A fitted model's guesses for known or invented materials (not first-principles results).

ML-r²SCAN+rVV10 run on amorphous La21.6Hf17.7O46.8N14 (remark: a learned potential made the glass) finished: Young's modulus = 99 GPa
ML-r²SCAN+rVV10 run on amorphous tin magnesium tungsten oxide (Sn0.59Mg0.25W0.16O1.91) (remark: a learned potential made the glass) finished: Young's modulus = 110 GPa